Surrogate-model predictions

{"formula": "P4132 Nb3Al2C(110) on I4/mmm Pt2Si(101)", "xc": "ML-estimated r2SCAN+rVV10", "work per unit area to separate the interface into two free surfaces [J/m²]": 3.46}
{"formula": "rhombohedral Zr3O (10-11)/orthorhombic SnS (100) interface", "xc": "ML-estimated r2SCAN+rVV10", "remark": "this method failed a lab check: work of separation", "work per unit area to separate the interface into two free surfaces [J/m²]": 2.1}
{"formula": "cubic HfN (100)/tetragonal Nb3B2 (100) interface", "xc": "ML-estimated r2SCAN+rVV10", "work per unit area to separate the interface into two free surfaces [J/m²]": 3.76}
{"formula": "Pm-3m YZn(110) on Fm-3m Al(100)", "xc": "ML-estimated r2SCAN+rVV10", "work per unit area to separate the interface into two free surfaces [J/m²]": 2.32}
{"formula": "cubic TiRu (100)/cubic SnTe (100) interface", "xc": "ML-estimated r2SCAN+rVV10", "remark": "this method failed a lab check: work of separation", "work per unit area to separate the interface into two free surfaces [J/m²]": 2.95}
{"formula": "monoclinic NdSe2 (100)/rock-salt MgO (100) interface", "xc": "ML-estimated r2SCAN+rVV10", "work per unit area to separate the interface into two free surfaces [J/m²]": 0.48}
{"formula": "tetragonal TiAl3 (101)/hexagonal HfB2 (0001) interface", "xc": "ML-estimated r2SCAN+rVV10", "work per unit area to separate the interface into two free surfaces [J/m²]": 4.39}
{"formula": "bcc W (110)/cubic Cu3Au (111) interface", "xc": "ML-estimated r2SCAN+rVV10", "work per unit area to separate the interface into two free surfaces [J/m²]": 4}
{"formula": "α-Ga (100)/cubic BaS (100) interface", "xc": "ML-estimated r2SCAN+rVV10", "remark": "this method failed a lab check: work of separation", "work per unit area to separate the interface into two free surfaces [J/m²]": 0.63}
{"formula": "La (111)/Mo2C (101) stack", "xc": "ML-estimated r2SCAN+rVV10", "remark": "this method has passed no lab check, and failed one on pairs that react", "reversible work per unit area to separate the interface into two free surfaces [J/m²]": 3.22}
{"formula": "monoclinic Ta2Se3 (10-1)/cubic Cu3NbS4 (110) interface", "xc": "ML-estimated r2SCAN+rVV10", "remark": "this method failed a lab check: work of separation", "work per unit area to separate the interface into two free surfaces [J/m²]": 0.47}
{"formula": "I41md NbAs(101) on Fm-3m Fe3Si(111)", "xc": "ML-estimated r2SCAN+rVV10", "work per unit area to separate the interface into two free surfaces [J/m²]": 3.62}
{"formula": "tetragonal HfH2 (101)/monoclinic ZnV2O6 (001) interface", "xc": "ML-estimated r2SCAN+rVV10", "remark": "this method failed a lab check: work of separation", "work per unit area to separate the interface into two free surfaces [J/m²]": 1.95}
{"formula": "trigonal Sc2C (0001)/trigonal Ti6O (0001) interface", "xc": "ML-estimated r2SCAN+rVV10", "work per unit area to separate the interface into two free surfaces [J/m²]": 3.15}
{"formula": "cubic GaN (110)/trigonal CaI2 (0001) interface", "xc": "ML-estimated r2SCAN+rVV10", "work per unit area to separate the interface into two free surfaces [J/m²]": 0.24}
{"formula": "P-6m2 WC(11-20) on I4/mmm NbGa3(001)", "xc": "ML-estimated r2SCAN+rVV10", "work per unit area to separate the interface into two free surfaces [J/m²]": 3.75}
{"formula": "Y (0001)/WC-terminated W2C (110) stack", "xc": "ML-estimated r2SCAN+rVV10", "remark": "this method has passed no lab check, and failed one on pairs that react", "reversible work per unit area to separate the interface into two free surfaces [J/m²]": 4.05}
{"formula": "cubic V3Ge (111)/rhombohedral PtTe (0001) interface", "xc": "ML-estimated r2SCAN+rVV10", "work per unit area to separate the interface into two free surfaces [J/m²]": 2.71}
{"formula": "CuPd(110) on Mo2C(110) (ζ-Fe2N structure)", "xc": "ML-estimated r2SCAN+rVV10", "remark": "this method has passed no lab check, and failed one on pairs that react", "reversible work per unit area to separate the interface into two free surfaces [J/m²]": 3.76}
{"formula": "CsCl-type TbZn (100)/cubic ZnAl2O4 (100) interface", "xc": "ML-estimated r2SCAN+rVV10", "remark": "this method failed a lab check: work of separation", "work per unit area to separate the interface into two free surfaces [J/m²]": 3.51}
{"formula": "bcc W (110)/monoclinic HfZrO4 (001) [ferroelectric hafnia (100)] interface", "xc": "ML-estimated r2SCAN+rVV10", "remark": "this method failed a lab check: work of separation", "work per unit area to separate the interface into two free surfaces [J/m²]": 2.2}
{"formula": "Fm-3m VH2(111) on Fd-3m MgCu2(100)", "xc": "ML-estimated r2SCAN+rVV10", "work per unit area to separate the interface into two free surfaces [J/m²]": 2.05}
{"formula": "P6/mmm TaB2(0001) on R-3m RbDyO2(10-11)", "xc": "ML-estimated r2SCAN+rVV10", "remark": "this method failed a lab check: work of separation", "work per unit area to separate the interface into two free surfaces [J/m²]": 0.74}
{"formula": "CuPd (110)/Y-terminated YB2 (0001) stack", "xc": "ML-estimated r2SCAN+rVV10", "remark": "this method has passed no lab check, and failed one on pairs that react", "reversible work per unit area to separate the interface into two free surfaces [J/m²]": 3.64}